Properties predicted by machine learning for real and hypothetical materials (not simulated directly):

Compound & Symmetry & System & Theory & Remark & Result \\
\hline
interface between Fe (110) and SnO2 (100) & - & - & ML-r2SCAN+rVV10 & this method failed a lab check & ideal work of separation 2.74 J/m^2 \\
interface between Ir (111) and diamond-structured C (001) & - & - & ML-r2SCAN+rVV10 with HSE06 band edges & - & electron barrier height 4.54 eV \\
intermetallic HfTiMoAl & P4mm & - & ML-r2SCAN & - & modulus of elasticity in shear 58 GPa \\
rhombohedral RbLaS2 (0001)/orthorhombic Ag3Sn (100) & - & - & ML-r2SCAN+rVV10 & this method failed a lab check & ideal work of separation 0.27 J/m^2 \\
barium lead selenide (Ba3PbSe4) & Pm-3m & - & ML-r2SCAN+rVV10 & without LO-TO splitting & maximum zone-center phonon frequency (no LO-TO splitting) 124 1/cm \\
HfZrPRu & P31m & Ru–Hf antisite pair, charge: 0 & ML-r2SCAN & - & E_f (close antisite pair) 2.76 eV \\
a-SiO2/a-HfO2 (oxide layer: 75% Dy + 25% Bi) & - & - & ML-r2SCAN & a learned potential made the glass; this method failed a lab check; the HfO2 is largely crystalline & shift in threshold voltage -0.522 V \\
Fm-3m Xe(100) on Fm-3m Al(111) & - & - & ML-r2SCAN+rVV10 & this method failed a lab check & ideal work of separation 0.20 J/m^2 \\
SnGe7Te32As16 & Cm & - & ML-HSE06 with spin-orbit coupling & - & predicted band gap Eg 0.27 eV \\
Tl2Ge2Te5 & C2/c & - & ML-DD-r2SCANH with spin-orbit coupling & - & predicted band gap Eg 1.00 eV \\
C8H4N4S2 & P1 & - & ML-r2SCAN+rVV10 & - & average electron effective mass 3.3 m₀ \\
BaCoRuSn2 & I-4m2 & - & ML-r2SCAN & - & B0 57 GPa \\
potassium fluoride (KF3) & P-31c & - & ML-HSE06+D3 & - & predicted band gap Eg 4.64 eV \\
intermetallic Pd7PtIn2Al2 (010) surface & Pm & - & ML-r2SCAN & - & chlorine adsorption energy calculated with the r²SCAN functional -1.25 eV \\
LiZrSbS4 (001) surface & Imma & - & ML-r2SCAN+rVV10 & - & surface energy γ 0.41 J/m^2 \\
Mg3(BO3)(TiO3)(OH) & Cm & - & ML-HSE06 & - & predicted band gap Eg 5.34 eV \\